Estimates, from a fitted model

Columns: ML-estimated total thermal conductivity [W m⁻¹ K⁻¹]; ML-estimated Debye temperature [K]; ML-estimated formation energy [eV/atom]
CeFe4Au12 | 14 184 -0.11
Cu0.89Ge2.5Si0.1P2.5 (F-43m) | 3.8 373 -0.12
LiSbTe2Ru3S6 | 2.1 272 -0.59
TiFeAs2F16 | 1.3 231 -2.5
germanium dichloride (GeCl2) (P2_1/c) | 1.5 179 -0.9
Rb2Mg2Mo3O12 | 1.7 291 -2.3
Na3BiS3 | 0.9 229 -1.0
Ba3Zn2Sb4 | 1.0 208 -0.9
Zr0.9Ti0.1CoSb | 12 393 -0.77
RbAg2I3 (Pnma) | 0.16 95.6 -0.78
Cd0.85Ba0.15F2 | 1.5 299 -2.7
VAs4 (C2/c) | 4.2 308 -0.22
VGa3Co2 (Fd-3m) | 5.7 416 -0.31
GdTaO3 | 5.8 394 -3.3
CuCo0.31Sn1.69S4 | 1.1 283 -0.51
ZnAl1.95Cr0.05O4 | 10 748 -3.1